Estimated by a model fitted to DFT

Formula  Functional  Remark  Result
cubic K2S(111) on top of rhombohedral RbIO3(11-20)  ML-r2SCAN+rVV10  -  work of separation (WoS) 0.3 J/m2
trigonal PtSe2(0001) on top of monoclinic TaSb2(10-1)  ML-r2SCAN+rVV10  -  work of separation (WoS) 0.4 J/m2
Fm-3m PmPo(100) on P6/mmm ScB2(0001)  ML-r2SCAN+rVV10  -  work of separation (WoS) 2.2 J/m2
tetragonal V3S(101) on top of cubic HfW2(111)  ML-r2SCAN+rVV10  -  work of separation (WoS) 4.7 J/m2
interface between Au(001) and Si-terminated RuSi(111)  ML-r2SCAN+rVV10  this method has passed no lab check, and failed one on pairs that react  interfacial cleavage energy 2.8 J/m2
cubic HoRh(110) on top of hexagonal CuI(10-10)  ML-r2SCAN+rVV10  this method failed a lab check: work of separation  work of separation (WoS) 1.4 J/m2
cubic YAg(110) on top of TaN(10-10) (P-62m)  ML-r2SCAN+rVV10  -  work of separation (WoS) 4.1 J/m2
cubic Nb(100) on top of cubic PdSb2(100)  ML-r2SCAN+rVV10  -  work of separation (WoS) 2.9 J/m2
tetragonal NbRu(101) on top of hexagonal AlN(11-20)  ML-r2SCAN+rVV10  this method failed a lab check: work of separation  work of separation (WoS) 2.9 J/m2